Rough figures, taken from calculations and perturbed at random

Task: estimate the approximate HSE06 result for a single B atom replacing Si in the first coordination shell of a single B atom replacing Si in silicon.
Answer: binding energy associated with B_Si(-1) + B_Si(-1) + 2 h⁺ → B_Si–B_Si(0) -0.66 eV

Q: What does approximate HSE06 give for a complex of the oxygen vacancy and a vacant oxygen site in cubic Sc2O3 (Ia-3)?
A: The neutral complex dissociation energy is -0.65 eV.

Task: estimate the approximate HSE06 result for a nearest-neighbor pair of a V_N vacancy and Mg substituting for Al in 2H-AlN.
Answer: fixed-charge binding energy for Mg_Al(-1) + v_N(+3) → Mg_Al–v_N(+2) 1.88 eV

Task: estimate the approximate HSE06 result for P on the Si site paired with P replacing a Si atom in hafnon, HfSiO4.
Answer: binding energy of the neutral pair 2.49 eV

Q: What does approximate HSE06 give for S on O's site next to interstitial Li in monoclinic HfO2 (P21/c) (remark: a level of S_O–Li_i may be missing)?
A: The energy released by the reaction S_O(0) + Li_i(+1) → S_O–Li_i(+1) is 0.04 eV.

Q: What does approximate HSE06 give for a single Fe atom replacing Ga directly beside one F atom in an interstitial position in wurtzite GaN (remark: Fe_Ga–F_i can rearrange into a lower defect; F_i can rearrange into a lower defect)?
A: The association energy for Fe_Ga(0) + F_i(-1) → Fe_Ga–F_i(-1) is -0.85 eV.

Task: estimate the approximate HSE06 result for the Be-on-Ga substitution with Si at a site normally held by As as its nearest neighbour in zinc-blende GaAs (F-43m).
Answer: complex binding energy for total charge 0 -0.18 eV

Task: estimate the approximate HSE06 result for Zr substituting for Y paired with the Ge_Y substitutional defect at nearest-neighbour distance in C-type Y2O3.
Answer: binding energy (Fermi level at mid-gap) -0.14 eV

Q: What does approximate HSE06 give for Zn at a Ga site beside Al substituting for Ga in InGaZnO4 (P2/m) (an ordered alloy)?
A: The binding energy of the pair in charge state -1 is 0.46 eV.

Task: estimate the approximate HSE06 result for a nearest-neighbor pair of N on the O site and a C_Si substitution in α-quartz SiO2 (P3221).
Answer: binding energy when E_F lies at mid-gap 0.39 eV

Q: What does approximate HSE06 give for a complex of carbon on the oxygen site and gallium on the hafnium site in HfZrO4 (Pc) (an ordered alloy) (remark: the host may rearrange around C_O–Ga_Hf(+5); C_O–Ga_Hf(+5) may not be converged; the host may rearrange around C_O(+6); C_O(+6) may not be converged)?
A: The reaction energy gain for C_O(+6) + Ga_Hf(-1) → C_O–Ga_Hf(+5) is 2.64 eV.

Task: estimate the approximate HSE06 result for one C atom in place of a host O atom immediately neighbouring a single Ti atom replacing In in bixbyite In2O3.
Answer: binding energy (positive if they attract) (between neutral defects) 0.58 eV

Q: What does approximate HSE06 give for one La atom in place of a host Sr atom immediately neighbouring a vacancy left by a missing Ti atom in tetragonal SrTiO3 (I4/mcm) (remark: sensitive to the host's soft mode; the perfect host can distort, which the reference lacks; La_Sr–v_Ti can rearrange into a lower defect; v_Ti can rearrange into a lower defect)?
A: The pair binding energy at total charge -3 is 0.25 eV.

Q: What does approximate HSE06 give for a nearest-neighbor pair of a missing W atom and a vacant W site in bulk 2H-WSe2?
A: The complex binding energy for total charge 0 is 2.93 eV.

Task: estimate the approximate HSE06 result for Re on W's site next to a vacancy of W in 2H-WS2 (P63/mmc) (remark: the donor level of Re_W is probably too deep).
Answer: binding energy (positive if they attract) (Re_W(+1) + v_W(-2) → Re_W–v_W(-1)) 0.73 eV

Task: estimate the approximate HSE06 result for O replacing a C atom beside N on the C site in 3C-SiC.
Answer: energy released by the reaction N_C(+1) + O_C(0) → N_C–O_C(+1) -0.13 eV

Q: What does approximate HSE06 give for the C-on-Al substitution paired with Ge on the Al sublattice at nearest-neighbour distance in α-Al2O3 (remark: C_Al–Ge_Al(-4) can rearrange into a lower defect; C_Al–Ge_Al(-4) has rearranged away from the named sites; the host may rearrange around C_Al–Ge_Al(-4); C_Al–Ge_Al(-4) may not be converged; the host may rearrange around C_Al(-3))?
A: The fixed-charge binding energy (q = -4) is 0.94 eV.

Q: What does approximate HSE06 give for the Al_Si-F_O complex in zircon, ZrSiO4?
A: The pair binding energy (Al_Si(-1) + F_O(+1) → Al_Si–F_O(0)) is 1.01 eV.